Neural-network predictions for materials that may not exist

ML-r2SCAN run on AuFePd4 in P4/mmm finished: interband ε_2 at 0.5 eV = 63
ML-r2SCAN run on SmAu2Al in Fm-3m finished: interband ε_2 at 0.5 eV = 46
ML-r2SCAN run on TaV5Mo2 in I4/mmm finished: interband ε_2 at 0.5 eV = 71
ML-r2SCAN run on MgW2Pd2 in P-3m1 finished: interband ε_2 at 0.5 eV = 58
ML-r2SCAN run on Sr2Ge3Si in R-3m finished: interband ε_2 at 0.5 eV = 40.1
ML-r2SCAN run on Co2DyB2 in I4/mmm finished: interband ε_2 at 0.5 eV = 19.7
ML-r2SCAN run on La2CaPd4Sb3 in P-4m2 finished: interband ε_2 at 0.5 eV = 46
ML-r2SCAN run on Y4SnC2Bi in P-6m2 finished: interband ε_2 at 0.5 eV = 13.6
ML-r2SCAN run on YHf4N6 in C2/m finished: interband ε_2 at 0.5 eV = 5.8
ML-r2SCAN run on Ag4InAu3Ba2 in P-4m2 finished: interband ε_2 at 0.5 eV = 64
ML-r²SCAN+rVV10 run on CrLa4Te3 in Cmmm finished: interband ε_2 at 0.5 eV = 30.1
ML-r2SCAN run on PtLaCa2O6 in P2_1/c finished: interband ε_2 at 0.5 eV = 3.48
ML-r2SCAN run on YNiIrSi3 in I4/mmm finished: interband ε_2 at 0.5 eV = 47
ML-r2SCAN run on Pd2InAu in P4/mmm finished: interband ε_2 at 0.5 eV = 35.6
ML-r2SCAN run on double perovskite ReLuBa2O6 finished: interband ε_2 at 0.5 eV = 0.55
ML-r2SCAN run on Ga4CaAl3Ba2 in P-4m2 finished: interband ε_2 at 0.5 eV = 47